ML-r2SCAN+rVV10 predicts that the Rh(100)/1L GaSe contact has a unrelaxed work of separation of 1.29 J/m².
ML-r2SCAN+rVV10 predicts that the Mg(0001)/1L HfS2 contact has a unrelaxed work of separation of 0.72 J/m².